Predictions of a model fitted to DFT for materials that may not exist (not first-principles results).

| Formula | Space group | System | Theory | Remark | Result |
|---|---|---|---|---|---|
| ZrC in contact with N-terminated diamond (001) | - | - | ML-r²SCAN with HSE06 band edges | this method failed a lab check | n-type Schottky barrier height 3.4 eV |
| RbNaCdTe$_{2}$ | I-4m2, No. 119 | rubidium on the cadmium site (RbCd), growth conditions most conducive to defect formation | ML-r²SCAN+rVV10 with HSE06 band edges | further charges may be stable | defect formation enthalpy with the Fermi energy at midgap 1.3 eV |
| LiY$_{11}$W$_{12}$O$_{48}$ | Pna2$_{1}$, No. 33 | - | ML-HSE06 | - | estimated band-gap energy 1.5 eV |
| crystalline V$_{3}$AlC$_{4}$ on ZrO$_{2}$, interfacial oxygen 2 nm⁻² | - | - | ML-r²SCAN | a learned potential made the glass; this method failed a lab check | effective work function 3.7 eV |
| BaTe | Fm-3m | Tb on Ba's site | ML-HSE06 | further charges may be stable; 4f levels left out | donor level (0/1+) above E$_{v}$ 2.3 eV |
| Bi2S2Te | I4/mmm | S vacancy, in the growth that favours it most | ML-r²SCAN with HSE06 band edges | further charges may be stable | defect formation enthalpy with the Fermi energy at midgap 0.1 eV |
| BeAs$_{2}$O$_{6}$(110) surface | Cm, No. 8 | - | ML-r²SCAN | - | γ$_{surf}$ 0.6 J m⁻² |
| non-crystalline Ta–Si–La–Zr–O (11.1 at.% Ta, 9.8 at.% Si, 6.2 at.% La, 5.5 at.% Zr and 67.5 at.% O) | - | - | ML-r²SCAN | a learned potential made the glass | static dielectric constant ε$_{0}$ 15 |
| Ti$_{3}$Co$_{13}$ | C2/m, No. 12 | - | ML-r²SCAN+rVV10 | - | ΔH$_{f}$ -0.1 eV per atom |
| NaFeVSe$_{3}$ | P2$_{1}$/m, No. 11 | neutral selenium vacancy (Vac$_\text{Se}$), Se-rich chemical potentials | ML-r²SCAN+rVV10 | - | ΔE$_{f}$ 2.6 eV |
| Zr$_{4}$Pb$_{3}$C$_{2}$ | P-6m2, No. 187 | - | ML-r²SCAN | - | ΔH$_{f}$ -0.6 eV per atom |
| Ti$_{5}$O$_{4}$N | R-3m, No. 166 | - | ML-r²SCAN | - | plasma frequency 4.3 eV |
| Sr2CoGe2O7 | P-421m | - | ML-HSE06 | - | high-frequency dielectric constant ε$_{∞}$ 3.0 |
| Lu$_{2}$MnO$_{4}$ | Fd-3m, No. 227 | - | ML-r²SCAN | - | modulus of rigidity (G) 57 GPa |
| Zn$_{4}$Hg$_{8}$S$_{9}$Br$_{6}$ | Fmmm, No. 69 | - | ML-r²SCAN+rVV10 | - | estimated band-gap energy 1.8 eV |
| NbIrRu | Imma | - | ML-r²SCAN | - | estimated band-gap energy 0.0 eV |